Predictions of a model fitted to DFT for possibly hypothetical materials (not simulated directly)

With ML-r2SCAN, we obtain for the (100) surface plane of monoclinic AgInAl4Te8 in C2 an ionisation energy of 5.39 eV.

With ML-r2SCAN+rVV10, we obtain for the (100) surface plane of cubic Li2CaGe in F-43m an ionisation energy of 2.44 eV.

Calculations on the (100) surface plane of monoclinic ZrMo6O20 in C2/m with ML-r2SCAN+U yield an ionisation energy of 8.58 eV.

With ML-r2SCAN, we obtain for the (010) surface plane of monoclinic Li2CdSnS4 in Pc an ionisation energy of 6.50 eV.